Estimates for ideal, clean interfaces

formula; functional; interfacial work of separation [J m-2]
tetragonal HfSiS(001) on top of hexagonal YCu5(0001); ML-r2SCAN+rVV10; 1.71